Approximate values from a learned model.

- strontia (SrO) (#225), Fe-for-Sr substitution (Fe_Sr), at the defect's most favorable μ limit: ML-r2SCAN with HSE06 band edges (remark: further charges may be stable) defect formation energy of the +2 charge state for EF at the valence band edge -1.56 eV
- lanthanum zirconium oxide (La2Zr2O7) (#12), Pt-for-Zr substitution (Pt_Zr), at the defect's most favorable μ limit: ML-r2SCAN with HSE06 band edges (remark: further charges may be stable) defect formation energy of the +2 charge state for EF at the valence band edge -0.26 eV
- Li2MgSiSe3S (Cm), Si vacancy, in the growth that favours it most: ML-r2SCAN+rVV10 with HSE06 band edges (remark: further charges may be stable) defect formation energy of the +2 charge state for EF at the valence band edge 0.48 eV
- tin(IV) sulfide (SnS2) (#186), As-for-S substitution (As_S), at the defect's most favorable μ limit: ML-r2SCAN+rVV10 with HSE06 band edges (remark: further charges may be stable) defect formation energy of the +2 charge state for EF at the valence band edge -0.20 eV
- LiHgP (P4/nmm), Hg vacancy, in the growth that favours it most: ML-r2SCAN with HSE06 band edges (remark: further charges may be stable) defect formation energy of the +2 charge state for EF at the valence band edge 1.36 eV
- Tb2OS2 (#14), N-for-O substitution (N_O), at the defect's most favorable μ limit: ML-r2SCAN with HSE06 band edges (remark: further charges may be stable) defect formation energy of the +2 charge state for EF at the valence band edge 0.26 eV
- olivine-type Mg2GeS4, S on the Ge site (S_Ge), at the defect's most favorable μ limit: ML-r2SCAN with HSE06 band edges (remark: further charges may be stable) defect formation energy of the +2 charge state for EF at the valence band edge 0.08 eV
- CuYOSe (#129), Y on the Cu site (Y_Cu), at the defect's most favorable μ limit: ML-r2SCAN with HSE06 band edges (remark: further charges may be stable) defect formation energy of the +2 charge state for EF at the valence band edge 1.75 eV
- yttrium orthoniobate (YNbO4) (#15), N-for-O substitution (N_O), at the defect's most favorable μ limit: ML-r2SCAN with HSE06 band edges (remark: further charges may be stable) defect formation energy of the +2 charge state for EF at the valence band edge -1.07 eV
- magnesium germanium nitride (MgGeN2) (#33), As-for-N substitution (As_N), at the defect's most favorable μ limit: ML-r2SCAN with HSE06 band edges (remark: further charges may be stable) defect formation energy of the +2 charge state for EF at the valence band edge 1.45 eV
- CuAlS2 (I-42d), interstitial S, in the growth that favours it most: ML-r2SCAN with HSE06 band edges (remark: further charges may be stable) defect formation energy of the +2 charge state for EF at the valence band edge 2.44 eV
- hafnium(IV) selenide (HfSe2) (#194), As-for-Se substitution (As_Se), at the defect's most favorable μ limit: ML-r2SCAN+rVV10 with HSE06 band edges (remark: further charges may be stable) defect formation energy of the +2 charge state for EF at the valence band edge 1.64 eV
- ErNaS2 (#166), N-for-S substitution (N_S), at the defect's most favorable μ limit: ML-r2SCAN with HSE06 band edges (remark: further charges may be stable) defect formation energy of the +2 charge state for EF at the valence band edge 1.24 eV
- CdBe2MgTe4 (#121), Co-for-Mg substitution (Co_Mg), at the defect's most favorable μ limit: ML-r2SCAN+rVV10 with HSE06 band edges (remark: further charges may be stable) defect formation energy of the +2 charge state for EF at the valence band edge 1.12 eV
- Co5GaS8 (F-43m), S vacancy, in the growth that favours it most: ML-r2SCAN+rVV10 with HSE06 band edges (remark: further charges may be stable) defect formation energy of the +2 charge state for EF at the valence band edge 0.97 eV
- VInTe4 (#63), In on the vanadium site (In_V), at the defect's most favorable μ limit: ML-r2SCAN with HSE06 band edges (remark: further charges may be stable) defect formation energy of the +2 charge state for EF at the valence band edge 0.94 eV
- Hf3GeO8 (I-42m), N on O's site, in the growth that favours it most: ML-r2SCAN with HSE06 band edges (remark: further charges may be stable) defect formation energy of the +2 charge state for EF at the valence band edge -0.17 eV
- CaBa2S3 (#62), interstitial S (S_i), at the defect's most favorable μ limit: ML-r2SCAN with HSE06 band edges (remark: further charges may be stable) defect formation energy of the +2 charge state for EF at the valence band edge 0.29 eV
- MnMg5SiTe8 (#62), Te on the Si site (Te_Si), at the defect's most favorable μ limit: ML-r2SCAN with HSE06 band edges (remark: further charges may be stable) defect formation energy of the +2 charge state for EF at the valence band edge 0.92 eV
- Ga7ScAg16B8S32 (#82), Co-for-Ga substitution (Co_Ga), at the defect's most favorable μ limit: ML-r2SCAN+rVV10 with HSE06 band edges (remark: further charges may be stable) defect formation energy of the +2 charge state for EF at the valence band edge 0.85 eV
- rhombohedral dysprosium oxide fluoride, N-for-O substitution (N_O), at the defect's most favorable μ limit: ML-r2SCAN with HSE06 band edges (remark: further charges may be stable) defect formation energy of the +2 charge state for EF at the valence band edge -1.90 eV
- Ba5B3O9F (#62), S-for-F substitution (S_F), at the defect's most favorable μ limit: ML-r2SCAN with HSE06 band edges (remark: further charges may be stable) defect formation energy of the +2 charge state for EF at the valence band edge -0.14 eV
- aluminium tantalate (AlTaO4) (#12), vacancy on the Ta sublattice (V_Ta), at the defect's most favorable μ limit: ML-r2SCAN with HSE06 band edges (remark: further charges may be stable) defect formation energy of the +2 charge state for EF at the valence band edge 5.00 eV
- LaAlO3 (Cmcm), Al on La's site, in the growth that favours it most: ML-r2SCAN with HSE06 band edges (remark: further charges may be stable) defect formation energy of the +2 charge state for EF at the valence band edge 1.80 eV